Estimated by a model fitted to DFT

| crystal | system | theory | association energy (Fermi level at the host's own trapped hole's level, positive if bound) [eV] |
|---|---|---|---|
| ferroelectric orthorhombic HfO$_2$ | nearest-neighbor F$_{i}$–N$_{i}$ pair | surrogate hybrid DFT (HSE06) | -0.26 |